# Neural-network predictions for real and hypothetical materials (not first-principles results)

Compound & Method & Remark & Valence offset (film less substrate) [eV] \\
\hline
tetragonal silver indium selenide (110)/silica(001) (P4$_{3}$2$_{1}$2) interface & ML-r2SCAN+rVV10 with HSE06 band edges & - & 3.2 \\
Pbca ZnAs(100) on P-3m1 La2O3(01-11) & ML-r2SCAN+rVV10 with HSE06 band edges & - & 2.4 \\
rhombohedral IGZO(11-20)/rhombohedral KErTe$_{2}$(0001) interface & ML-r2SCAN+rVV10 with HSE06 band edges & 4f levels left out & -3.0 \\
Fm-3m Na2O(111) on Pm-3m BaSnO3(110) & ML-r2SCAN+rVV10 with HSE06 band edges & - & 2.1 \\
F-43m ZnTe(110) on P42/mnm SnO2(100) & ML-r2SCAN+rVV10 with HSE06 band edges & - & 3.0 \\
Pmc21 ScAlN2(100) [wurtzite (11-20)] on Pn-3m SiC2N4(111), fit 3 & ML-r2SCAN+rVV10 with HSE06 band edges & - & 1.4 \\
tetragonal tin monoxide (001)/hexagonal InGaO$_{3}$(0001) interface & ML-r2SCAN+rVV10 with HSE06 band edges & - & 3.2 \\
hexagonal BaAgP(10-10)/β-ZrMo$_{2}$O$_{8}$(001) interface & ML-r2SCAN+rVV10 with HSE06 band edges & - & 4.2 \\